# Neural-network predictions for real and hypothetical materials (not first-principles results)

monoclinic AlInGa2P4 in No. 4, P-on-Al antisite (P_Al) by ML-hybrid DFT (HSE06) (remark: further charges may be stable) => (0/+) thermodynamic transition level above the valence band edge 1.3 eV
orthorhombic NOF3 in No. 63, W on the N site (W_N) by ML-hybrid DFT (HSE06) (remark: further charges may be stable) => (0/+) thermodynamic transition level above the valence band edge 4.2 eV